ML estimates (not simulated directly):

[ML-r2SCAN+rVV10] Nd1 Rb2 Sb1 Te4 in P2/m (remark: 4f levels left out): predicted band gap = 1.40 eV
[ML-DD-r2SCANH with spin-orbit coupling] BaPb2SSe2 in P-3m1: predicted band gap = 1.35 eV